# Values estimated by a neural network for materials that may not exist (not calculations)

crystal	space group	system	theory	remark	result
GaP/Al0.9375Ga0.0625P on GaAs(001)	-	-	ML-HSE06+SOC	this method failed a lab check	valence band offset of GaP with respect to Al₀.₉₃₇₅Ga₀.₀₆₂₅P 0.6 eV
Pnnm RuP₂(010)/P4₃2₁2 Cu₂S(102) interface	-	-	ML-r²SCAN+rVV10	this method failed a lab check	work of separation 1.2 J m-2
Mn₅Si₃ on diamond(110)	-	-	ML-r2SCAN	-	interfacial energy per unit area (γ_int) 4.8 J m-2
Cu₂CdSiSe₂S₂	C2	nitrogen dopant on a selenium site (N_Se), in the growth that favours it most	ML-r²SCAN with HSE06 band edges	further charges may be stable	defect formation energy at mid-gap 2.7 eV
non-crystalline ZnO-Ga₂O₃-SiO₂ (molar ratio 67.9:19:13.1)	-	-	ML-r²SCAN+rVV10	a learned potential made the glass	elastic modulus 91 GPa
V₅Si₃ on AlAs(001)	-	-	ML-r2SCAN	-	interfacial energy per unit area (γ_int) 1.7 J m-2
TaVGa₂Se₆	P-1	-	ML-r²SCANh	-	E_form -0.8 eV atom⁻¹
I4/mmm In(110)/P4mm BaTiO₃(110) Schottky contact	-	-	ML-r²SCAN+rVV10 with HSE06 band edges	this method failed a lab check	n-type Schottky barrier height 0.1 eV